Surrogate-model predictions

{"compound": "bixbyite Sc2O3", "system": "extra, interstitial carbon atom next to a C_i interstitial", "method": "ML-estimated HSE06", "charge-conserving binding energy for C_i(+1) + C_i(+4) → C_i–C_i(+5) [eV]": -0.33}
{"compound": "zinc-blende GaAs", "space_group": "F-43m", "system": "complex of boron at a gallium site and an I_As substitution", "method": "ML-predicted HSE06", "remark": "shallow levels aren't counted", "transition level below conduction band (+2/0) [eV]": 0.21}
{"compound": "bulk 2H-MoS2", "system": "F on S's site next to Se on S's site", "method": "ML-predicted HSE06", "binding energy of the complex formed via F_S(+1) + Se_S(0) → F_S–Se_S(+1) [eV]": 0.03}
{"compound": "hafnon, HfSiO4", "system": "Re at a site normally held by Si paired with the H_i defect at nearest-neighbour distance", "method": "ML-predicted HSE06", "complex binding energy for total charge -3 [eV]": 0.3}
{"compound": "monoclinic HfO2", "system": "nearest-neighbor pair of a Na atom occupying a Hf site and C in place of one O atom", "method": "surrogate HSE06", "binding energy of the -5 complex [eV]": -2.05}
{"compound": "sapphire (Al2O3)", "system": "nearest-neighbour configuration of a single Mg atom replacing Al and Be occupying one Al site", "method": "ML-predicted HSE06", "energy lowering upon pairing, Be_Al(0) + Mg_Al(-1) → Be_Al–Mg_Al(-1) [eV]": 0.22}
{"compound": "GaN", "system": "vacancy-mediated Re_Ga (V_Ga partner) in the -1 charge state, wurtzite", "method": "surrogate r2SCAN", "migration barrier [eV]": 3}
{"compound": "sphalerite (ZnS)", "system": "1NN complex of the Al_Zn substitutional defect with substitutional Na on the Zn site", "method": "ML-HSE06", "complex binding energy, Al_Zn(+1) + Na_Zn(-1) → Al_Zn–Na_Zn(0) [eV]": 0.52}
{"compound": "zinc-blende InP", "system": "Ga on P's site next to Y on In's site", "method": "ML-estimated HSE06", "binding energy (Fermi level at mid-gap) [eV]": 0.17}
{"compound": "crystalline InGaZnO4, with Ga and Zn ordered in rows", "system": "nearest-neighbor pair of a missing In atom and Hf at a Ga site", "method": "ML-predicted HSE06", "binding energy of the neutral pair [eV]": 2.05}
{"compound": "β-Ga2O3", "system": "nearest-neighbour pair of an empty Ga lattice site and the Y-on-Ga substitution", "method": "estimated HSE06", "binding energy (positive if they attract) (Y_Ga(0) + v_Ga(-2) → Y_Ga–v_Ga(-2)) [eV]": 0.44}
{"compound": "La2O3", "system": "vacancy-mediated Ni_La (V_La partner) carrying total charge -4, hexagonal", "method": "estimated HSE06", "migration barrier [eV]": 1.46}
{"compound": "3C-SiC", "system": "Br_C-Te_C pair", "method": "estimated HSE06", "binding energy (positive if they attract) (Fermi level at the conduction band's bottom) [eV]": -0.36}
{"compound": "rutile SnO2", "system": "1NN complex of Ca substituting for Sn with one Li atom in place of a host Sn atom", "method": "estimated HSE06", "binding energy, neutral complex from neutral partners [eV]": 2.24}
{"compound": "GeO2", "space_group": "P3121", "system": "Te migration by the vacancy mechanism, α-quartz, on O's site, paired with a vacancy of O, charge 0", "method": "surrogate HSE06", "hopping barrier for long-range diffusion [eV]": 3.77}
{"compound": "wurtzite AlN", "system": "+3 state of Cl_N–V_N pair", "method": "ML-r2SCAN", "kinetic barrier to long-range diffusion [eV]": 4.65}